* LiSnSbTe3 in P3m1: ML-r2SCAN+rVV10 electron DOS effective mass 0.52 mₑ
* AuK2P2 in Cmcm: ML-r2SCAN+rVV10 electron DOS effective mass 2.22 mₑ
* Ti3AlRbO8 in P4/mmm: ML-DFT (r2SCAN) electron DOS effective mass 4.4 mₑ
* Rb2TlCrF6 in Fm-3m: ML-r2SCAN+U electron DOS effective mass 9.3 mₑ
* OsSbAs in R-3: ML-r2SCAN+rVV10 electron DOS effective mass 1.75 mₑ
* BaLaCuO5Ac in P4bm: ML-DFT (r2SCAN) electron DOS effective mass 2.8 mₑ
* C16H40Cl6Zn4O5 in Cm: ML-r2SCAN+rVV10 electron DOS effective mass 1.12 mₑ
* strontium aluminosilicate in Pna21: ML-DFT (r2SCAN) electron DOS effective mass 0.48 mₑ